ML estimates for possibly hypothetical materials (not first-principles results)

Calculations on amorphous Ta69Hf27Si4 oxide with ML-r2SCAN+rVV10 (remark: a learned potential made the glass) yield a Young's modulus E of 100 GPa.
Calculations on glassy Si0.05C0.57O0.05H0.33 (density 1.902 g/cm³) with ML-r2SCAN+rVV10 (remark: a learned potential made the glass) yield a Young's modulus E of 105 GPa.
Calculations on amorphous La56Ni27Zr17 oxide with ML-r2SCAN+rVV10 (remark: a learned potential made the glass) yield a Young's modulus E of 90 GPa.
Calculations on glassy Te0.79W0.21O2.21 with ML-r2SCAN+rVV10 (remark: a learned potential made the glass) yield a Young's modulus E of 47.5 GPa.
Calculations on amorphous Ta79Zr21 oxide with ML-r2SCAN+rVV10 (remark: a learned potential made the glass) yield a Young's modulus E of 98 GPa.
Calculations on glassy W0.75Te0.15In0.05Sn0.05O2.725 with ML-r2SCAN+rVV10 (remark: a learned potential made the glass) yield a Young's modulus E of 41.2 GPa.
Calculations on glassy Sn0.11Ge0.37Te0.52 with ML-r2SCAN+rVV10 (remark: a learned potential made the glass) yield a Young's modulus E of 28.5 GPa.
Calculations on glassy Si-H (22 at.% H, balance Si, density 2.288 g/cm³) with ML-r2SCAN+rVV10 (remark: a learned potential made the glass) yield a Young's modulus E of 101 GPa.
Calculations on glassy silicon lanthanum oxynitride (La/(Si+La) = 0.32, N/(N+O) = 0.35) with ML-r2SCAN+rVV10 (remark: a learned potential made the glass) yield a Young's modulus E of 102 GPa.
With ML-r2SCAN+rVV10, we obtain for amorphous Zr43Al33La24 oxide (remark: a learned potential made the glass) a Young's modulus E of 118 GPa.
With ML-r²SCAN, we obtain for amorphous Ca64Mg29La7 (remark: a learned potential made the glass; the modulus is about 15% above a fully relaxed glass's) a Young's modulus E of 20.0 GPa.
With ML-r2SCAN+rVV10, we obtain for glassy Ag0.08Ge0.39Te0.53 (remark: a learned potential made the glass) a Young's modulus E of 29.8 GPa.
Calculations on amorphous As22In17Ge61 with ML-r2SCAN+rVV10 (remark: a learned potential made the glass) yield a Young's modulus E of 61 GPa.
Calculations on melt-quenched amorphous Co0.72Zr0.19Fe0.09 with ML-r²SCAN (remark: a learned potential made the glass; the modulus is about 15% above a fully relaxed glass's) yield a Young's modulus E of 136 GPa.
With ML-r²SCAN, we obtain for melt-quenched amorphous Ti0.54Ta0.26W0.2 (remark: a learned potential made the glass; the modulus is about 15% above a fully relaxed glass's) a Young's modulus E of 109 GPa.
Calculations on glassy Ge0.37Si0.06P0.57 with ML-r2SCAN+rVV10 (remark: a learned potential made the glass) yield a Young's modulus E of 60 GPa.
With ML-r2SCAN+rVV10, we obtain for glassy Mg0.4Te0.15Se0.45 (remark: a learned potential made the glass) a Young's modulus E of 38.2 GPa.
Calculations on amorphous W50Ti50 oxide with ML-r2SCAN+rVV10 (remark: a learned potential made the glass) yield a Young's modulus E of 58 GPa.
With ML-r2SCAN+rVV10, we obtain for glassy aluminum silicon hafnium oxynitride (Si/(Al+Si+Hf) = 0.35, Hf/(Al+Si+Hf) = 0.07, N/(N+O) = 0.11) (remark: a learned potential made the glass) a Young's modulus E of 132 GPa.
With ML-r2SCAN+rVV10, we obtain for glassy Zr0.34Ge0.34In0.32O1.84 (remark: a learned potential made the glass) a Young's modulus E of 103 GPa.
With ML-r2SCAN+rVV10, we obtain for glassy Si0.73B0.2P0.07O1.935 (remark: a learned potential made the glass) a Young's modulus E of 53 GPa.
With ML-r2SCAN+rVV10, we obtain for glassy Si0.71B0.2Mg0.09O1.81 (remark: a learned potential made the glass) a Young's modulus E of 58 GPa.
Calculations on amorphous As14Ge7Sb3Te76 with ML-r2SCAN+rVV10 (remark: a learned potential made the glass) yield a Young's modulus E of 19.4 GPa.
Calculations on glassy Ga0.63Sn0.37O1.685 with ML-r2SCAN+rVV10 (remark: a learned potential made the glass) yield a Young's modulus E of 129 GPa.
With ML-r2SCAN+rVV10, we obtain for glassy silicon zirconium oxynitride (Zr/(Si+Zr) = 0.06, N/(N+O) = 0.23) (remark: a learned potential made the glass) a Young's modulus E of 102 GPa.
With ML-r2SCAN+rVV10, we obtain for amorphous Si88N12 at 2.555 g/cm³ (remark: a learned potential made the glass) a Young's modulus E of 135 GPa.
With ML-r2SCAN+rVV10, we obtain for amorphous Ti66Nb34 oxide (remark: a learned potential made the glass) a Young's modulus E of 102 GPa.
Calculations on amorphous Ca39Na37Fe24 oxide with ML-r2SCAN+rVV10 (remark: a learned potential made the glass) yield a Young's modulus E of 57 GPa.
Calculations on glassy boron gallium oxynitride (Ga/(B+Ga) = 0.22, N/(N+O) = 0.47) with ML-r2SCAN+rVV10 (remark: a learned potential made the glass) yield a Young's modulus E of 87 GPa.
With ML-r2SCAN+rVV10, we obtain for glassy Si0.24Sb0.63Se0.13 (remark: a learned potential made the glass) a Young's modulus E of 36.6 GPa.
Calculations on glassy Mg0.34As0.42Se0.24 with ML-r2SCAN+rVV10 (remark: a learned potential made the glass) yield a Young's modulus E of 43.2 GPa.
With ML-r²SCAN, we obtain for amorphous Fe69Mo17Al14 (remark: a learned potential made the glass; the modulus is about 15% above a fully relaxed glass's) a Young's modulus E of 146 GPa.